Output of a DFT surrogate for known or invented materials (not first-principles results)

crystal & symmetry & method & shear modulus G [GPa] \\
\hline
La$_{3}$SiN$_{3}$ & Aem2, orthorhombic & ML-DFT-r2SCAN & 57 \\